Estimates, from a fitted model

# ML-estimated modulus of rigidity [GPa]
MnCdO3 [R-3], 57
Sb4W5, 72
CsCu2NbS4, 15
BeSmF4 [Pnma], 29
TiPt2, 90
ZrIrFe, 90
Sm2CuRh2O7, 59
AlMo2O, 100